Machine-learning estimates for known or invented materials (not calculations).

ML-r²SCAN+rVV10 run on Mg4Al5Ga4Sb4Te4As5 in P21/c finished: shear modulus = 27.5 GPa
ML-r²SCAN+rVV10 run on VPdCuP2 in P-4m2 finished: shear modulus = 50 GPa
ML-r²SCAN run on Y2Ni2GeSi in P-6m2 finished: shear modulus = 44.5 GPa
ML-r²SCAN+rVV10 run on ZnIn2Te2S2 in P1 finished: shear modulus = 19.4 GPa
ML-r²SCAN+U run on Cr6O11 in P-1 finished: shear modulus = 116 GPa
ML-r²SCAN run on Pd4Rh5Zn in R3m finished: shear modulus = 86 GPa
ML-r²SCAN run on Ta3AlB4 in Pmmm finished: shear modulus = 175 GPa
ML-r²SCAN run on Ca12Co6Ag in Pmm2 finished: shear modulus = 14.9 GPa